Note: every value here is a machine-learned estimate of the named method's result; none was calculated or measured. Some random noise has been added.

The short answer is that the ML-predicted hybrid DFT (HSE06) binding energy of the complex (neutral defects, positive means attraction) for a complex of a Te substitutional on O and a Co interstitial in rutile (titania) is -0.51 eV.
Applied to Sc(0001) on sinoite-structured Si$_2$N$_2$O(110) with hydrogen at a dose of 1.4e15 cm^-2 between them (remark: this method failed its lab check), ML-predicted r2SCAN+rVV10 gives the relaxed interfacial work of separation as 2.0 J m⁻².
Here the relaxed separation work for the Ti(0001)/WC-terminated ζ-Fe2N-structured W$_2$C(110) stack with 5.0e14 atoms/cm² of boron between the layers (remark: this method has passed no lab check, and failed one on pairs that react) is given by ML-predicted r2SCAN+rVV10 as 5.2 J m⁻².
Our ML-predicted r2SCAN+rVV10 estimate of the relaxed adhesion energy (work per area to split the interface, minimized over which surface keeps the impurity) for the Na(110)/TiSi$_2$(001) (C54 type) interface with 12.3 atoms of nitrogen per square nanometre (remark: this method has passed no lab check, and failed one on pairs that react) is about 1.0 J m⁻².
ML-predicted DFT (r2SCAN) interface segregation energy (referenced to the dopant inside the semiconductor, negative if the best interface site attracts it) for gallium substituting for Si at the interface between Er$_3$Si$_5$ and Si(110) (remark: an idealized interface): about -1.08 eV.
The interstitial trapping energy (energy before capture minus energy after, neutral charge states throughout) obtained with ML-predicted hybrid DFT (HSE06) for a vacancy with four Zn on neighbouring lattice sites in Si-I with a single fluorine interstitial attached is 2.9 eV.
The ML-predicted hybrid DFT (HSE06) prediction for the binding energy (positive if they attract) (between neutral defects) of Ge on Ga's site next to Mn on Ga's site in wurtzite GaN (P63mc) is about 0.31 eV.
As for a single silver interstitial in the interfacial region of Dy$_{0.9}$Si$_{0.1}$O$_{1.55}$/SiGe(001) (remark: an idealized interface; a learned potential made the glass), the energy of segregation (dopant at the optimal interface site minus dopant in the semiconductor) with ML-predicted DFT (r2SCAN) comes out at about -2.2 eV.
When a nearest-neighbor Hf_Ga–Cuᵢ pair in CuAu-type In₀.₅Ga₀.₅As (chemically ordered alloy) is treated with ML-predicted hybrid DFT (HSE06), the binding energy Eb for neutral pair from neutral constituents (energy cost of separating the pair) is about 0.7 eV.
Our ML-predicted hybrid DFT (HSE06) estimate of the complex binding energy (neutral defects, > 0 is attractive) for Cu in an interstitial position complexed with a Pd substitutional on Ga (Cuᵢ–Pd_Ga) in gallium(III) nitride is 2.29 eV.
Here the interstitial trapping energy (energy before capture minus energy after, neutral charge states throughout) for an extra carbon atom between lattice sites added to the vacancy-centred BeV cluster in Ge is given by ML-predicted hybrid DFT (HSE06) as about 5.2 eV.
With exchange and correlation described by ML-predicted hybrid DFT (HSE06), the binding energy E_b for neutral pair from neutral constituents (energy released on pairing) for C on Zn's site next to Si on Zn's site in wurtzite ZnO (P63mc) is 0.1 eV.
